FrUO₃F [Imma], (110) surface plane, from the bulk band edges by ML-DFT (r2SCAN) → ionization potential 5.68 eV
SrLu₂O₄ [Pnma], (001) surface plane, from the bulk band edges by ML-DFT (r2SCAN) → ionization potential 5.47 eV
Cs₃MnH₅ [I4/mcm], (001) surface plane, from the bulk band edges by ML-hybrid DFT (HSE06) → ionization potential 3.69 eV
CdAs₇ [Pbcm], (010) surface plane, from the bulk band edges by ML-hybrid DFT (HSE06) → ionization potential 4.92 eV
SrMn(CO3)2 [R32], (10-11) surface, from the bulk band edges by ML-r²SCAN+U → ionization potential 5.44 eV
Cs2HfO3 [Cmc21], (100) surface, from the bulk band edges by ML-hybrid DFT (HSE06) → ionization potential 4.25 eV
C₅H₉N₂NaO₆ [P1̄], (101) surface plane, from the bulk band edges by ML-hybrid DFT (HSE06) → ionization potential 6.94 eV
Sc₂AlN₃ [Cmc2₁], (110) surface plane, from the bulk band edges by ML-hybrid DFT (HSE06) → ionization potential 4.89 eV
Ge₆B₇As₆N₇ [P6̄], (112̄2) surface plane, from the bulk band edges by ML-hybrid DFT (HSE06) → ionization potential 5.27 eV
As₂Te₃ [C2/m], (001) surface plane, from the bulk band edges by ML-hybrid DFT (HSE06) → ionization potential 4.87 eV
LiGa₅S₈ [C2], (131̄) surface plane, from the bulk band edges by ML-r²SCAN+rVV10 → ionization potential 6.49 eV
LaYbO₃ [Pm3̄m], (111) surface plane, from the bulk band edges by ML-DFT (r2SCAN) → ionization potential 4.62 eV
La₃FeO₃N₂ [Pnma], (100) surface plane, from the bulk band edges by ML-DFT (r2SCAN) → ionization potential 3.80 eV
HoScMoO₆ [P3̄1c], (0001) surface plane, from the bulk band edges by ML-hybrid DFT (HSE06) (remark: 4f levels left out) → ionization potential 9.01 eV
TlNdTe₂ [R3̄m], (011̄2) surface plane, from the bulk band edges by ML-r²SCAN+rVV10 (remark: 4f levels left out) → ionization potential 4.76 eV
In₃LuO₆ [R3̄], (112̄0) surface plane, from the bulk band edges by ML-DFT (r2SCAN) → ionization potential 6.14 eV